Compound & Symmetry & Theory & Remark & Highest-frequency Γ mode without LO–TO splitting [cm^-1] \\
\hline
RaAu$_2$SiS$_4$ & I222, #23 & ML-r²SCAN+rVV10 & without LO-TO splitting & 496 \\
SrYMgTaO6 & Pc & ML-r2SCAN meta-GGA & without LO-TO splitting & 780 \\
Ca$_2$H$_3$B$_5$O$_{11}$ & C2, #5 & ML-r2SCAN meta-GGA & without LO-TO splitting & 3315 \\
Rb$_3$SbSe$_3$ & P2$_1$3, #198 & ML-r²SCAN+rVV10 & without LO-TO splitting & 218 \\
Ba$_3$UZr$_2$O$_9$ & Pmma, #51 & ML-r2SCAN meta-GGA & without LO-TO splitting & 759 \\
La3RuTe & Pnma & ML-r2SCAN meta-GGA & without LO-TO splitting & 167 \\
Li$_2$MnSnS$_4$ & Pc, #7 & ML-r2SCAN meta-GGA & without LO-TO splitting & 383 \\
AlBr$_3$ & C2/c, #15 & ML-r²SCAN+U & without LO-TO splitting & 419 \\
BaGeRuS$_6$ & P$\bar{3}$1c, #163 & ML-r2SCAN meta-GGA & without LO-TO splitting & 423 \\
Mg$_4$AlB$_{10}$ & P$\bar{3}$, #147 & ML-r2SCAN meta-GGA & without LO-TO splitting & 924 \\
scheelite-type AgIO$_4$ & - & ML-r2SCAN meta-GGA & without LO-TO splitting & 787 \\
TiBi$_6$S$_3$O$_7$ & Immm, #71 & ML-r2SCAN meta-GGA & without LO-TO splitting & 597 \\
GeV$_2$O$_7$ & Pa$\bar{3}$, #205 & ML-r2SCAN meta-GGA & without LO-TO splitting & 1061 \\
Na$_3$AlH$_6$ & R$\bar{3}$, #148 & ML-r2SCAN meta-GGA & without LO-TO splitting & 1588 \\
Rb$_2$WO$_4$ & Fd$\bar{3}$m, #227 & ML-r²SCANh & without LO-TO splitting & 967 \\
In$_4$Se$_5$S$_5$ & Pmc2$_1$, #26 & ML-r²SCAN+rVV10 & without LO-TO splitting & 383 \\